Estimates, from a fitted model

Columns: ML-estimated bandgap [eV]; ML-estimated electronic permittivity; ML-estimated formation enthalpy [eV/atom]; ML-estimated Debye temperature [K]; ML-estimated shear modulus [gigapascals]
FeSiN2 is 2.00 6.2 -0.78 692 110
Li2MgGeS4 is 3.43 4.20 -1.22 355 18
SnAl4S7 is 3.38 5.2 -1.18 304 19
Hg3AsSe4Mn is 1.60 9.3 -0.32 144 13
In1.25Ga0.75HgSe4 is 1.66 7.5 -0.57 184 18
K2LiFeCl6 is 2.25 3.16 -1.79 235 11
Al1.02In1.96Ga1.02P3.2Au0.8 is 1.20 12.2 -0.38 280 34
AgBiSe0.94S0.06O is 1.00 11.7 -0.68 211 28
Sb2PtO3F2 is 2.21 4.55 -1.51 223 21
CsTe0.0672Tl0.7728Cl3 is 2.36 3.45 -1.53 128 6.3
Ce4Se2.98S0.02O4 is 1.64 7.0 -3.13 284 37
Y6Te0.9Se0.1O12 is 4.25 3.65 -3.44 507 76
Li2Gd6MgSiS13 is 2.92 6.2 -2.01 294 33
Na0.9062K0.0788FeAs is 0.44 11.4 -0.40 280 28
CsRbSb4O11 is 3.33 3.29 -1.75 357 48
Zn0.66Mn2.34O4 is 1.92 5.2 -2.00 493 60
Cs2Cu3Ge5Te14 is 0.51 10.9 -0.29 150 11
Cs4MnBr6 is 4.91 2.84 -1.89 125 6.9
Ag6HgS2 is 0.64 9.6 -0.04 149 16
Mg5Te8Au (P-42c) is 0.80 9.4 -0.68 190 15
Cs2HfNi2Cl10 is 3.43 2.98 -1.76 171 9
SnN0.15O1.85 is 3.24 4.05 -1.79 502 90
Rb2.07Zn1.06Ge0.8256Sn0.0344Si0.1Se4 is 2.27 4.59 -0.97 172 11
Fe2.193Er0.387Al0.25O4 is 1.89 5.3 -2.17 541 69
KSrP3O9 is 7.60 2.41 -2.74 397 25
MgSnP2 is 1.92 7.9 -0.42 346 28
BaMg1.95Ca0.05As2 is 1.50 7.9 -1.08 311 35
Tb5AlS9 is 2.67 6.3 -2.18 297 35
Cs7N2Br is 1.21 4.65 -0.56 95.3 5.0
Ag3TeHO4 is 2.63 4.79 -0.65 179 12
Br2Ca3O2 is 5.92 3.33 -2.98 312 27
B6Sb0.2As0.8 is 3.18 7.0 -0.20 925 160